Machine-learning estimates for real and hypothetical materials (not simulated directly)

ML-r2SCAN gives Sr2WN3 in P-1 (at 300 K) an isotopically pure lattice thermal conductivity of 3.3 W/(m K). ML-r2SCAN gives In2GeSe5 in I41/amd a mean lattice thermal conductivity with one isotope of each element at 300 K by the Boltzmann equation in r2SCAN of 0.99 W/(m K). ML-r2SCAN gives BaNd2Mo4O16 in C2/c a mean lattice thermal conductivity with one isotope of each element at 300 K by the Boltzmann equation in r2SCAN of 1.35 W/(m K). ML-r2SCAN predicts that YCoTeO6 in P6322 (temperature: 300) has a mean lattice thermal conductivity with one isotope of each element at 300 K by the Boltzmann equation in r2SCAN of 16.5 W/(m K). ML-r²SCAN+rVV10 gives Mg2Be2B2S7 in Cm (temperature: 300) a mean lattice thermal conductivity with one isotope of each element at 300 K by the Boltzmann equation in r2SCAN of 10.5 W/(m K). ML-r2SCAN predicts that AgZn2InS4 in Pmn21 (temperature: 300) has a mean lattice thermal conductivity with one isotope of each element at 300 K by the Boltzmann equation in r2SCAN of 3.7 W/(m K). ML-r2SCAN predicts that Sb2VSe4 in C2/m (at 300 K) has an isotopically pure lattice thermal conductivity of 1.68 W/(m K). ML-r²SCAN+rVV10 predicts that In2P2S6 in Pc (at 300 K) has an isotopically pure lattice thermal conductivity of 0.68 W/(m K). ML-r²SCAN+rVV10 gives K2Ni2NpS4 in C2/m (at 300 K) an isotopically pure lattice thermal conductivity of 2.40 W/(m K). ML-r2SCAN gives NASICON-type RbHf2(PO4)3 (for T = 300 K) an isotopically pure lattice thermal conductivity of 1.63 W/(m K). ML-r2SCAN predicts that KRhO2 in Fd-3m (temperature: 300) has a mean lattice thermal conductivity with one isotope of each element at 300 K by the Boltzmann equation in r2SCAN of 17.3 W/(m K). ML-r²SCAN+rVV10 gives ZrF2 in R3m (for T = 300 K) an isotopically pure lattice thermal conductivity of 29.4 W/(m K). ML-r²SCAN+rVV10 predicts that Ca4Bi2Te in I-42d has a mean lattice thermal conductivity with one isotope of each element at 300 K by the Boltzmann equation in r2SCAN of 1.43 W/(m K). ML-r²SCAN+rVV10 gives Cs3K6Tl3Re12Te29Se in R3 (temperature: 300) a mean lattice thermal conductivity with one isotope of each element at 300 K by the Boltzmann equation in r2SCAN of 0.240 W/(m K). ML-r2SCAN gives K2ZnO2 in P41212 (temperature: 300) a mean lattice thermal conductivity with one isotope of each element at 300 K by the Boltzmann equation in r2SCAN of 1.66 W/(m K). ML-r²SCAN+rVV10 predicts that MgPTe3 in C2/m (temperature: 300) has a mean lattice thermal conductivity with one isotope of each element at 300 K by the Boltzmann equation in r2SCAN of 2.39 W/(m K). ML-r2SCAN predicts that NiF2 in Pa-3 has a mean lattice thermal conductivity with one isotope of each element at 300 K by the Boltzmann equation in r2SCAN of 13.8 W/(m K). ML-r2SCAN predicts that Cs2AgPO4 in P21/m (at 300 K) has an isotopically pure lattice thermal conductivity of 0.69 W/(m K). ML-r²SCAN+U gives NiSeO4 in Cmcm (for T = 300 K) an isotopically pure lattice thermal conductivity of 10.8 W/(m K). ML-r²SCAN+rVV10 gives Mg5Zn5Cd10Se8S12 in I-4 a mean lattice thermal conductivity with one isotope of each element at 300 K by the Boltzmann equation in r2SCAN of 4.9 W/(m K). ML-r²SCAN+U predicts that FeMo2NO7F2 in C2/c (for T = 300 K) has an isotopically pure lattice thermal conductivity of 1.94 W/(m K). ML-r²SCAN+rVV10 gives Rb5Cd5Ga2Au3S10 in R3 a mean lattice thermal conductivity with one isotope of each element at 300 K by the Boltzmann equation in r2SCAN of 0.37 W/(m K). ML-r²SCAN+rVV10 gives In3Ga3Ag2As4Se4 in P-4m2 a mean lattice thermal conductivity with one isotope of each element at 300 K by the Boltzmann equation in r2SCAN of 1.52 W/(m K). ML-r2SCAN gives Cs3U2Ag3O9 in Pmn21 a mean lattice thermal conductivity with one isotope of each element at 300 K by the Boltzmann equation in r2SCAN of 0.87 W/(m K).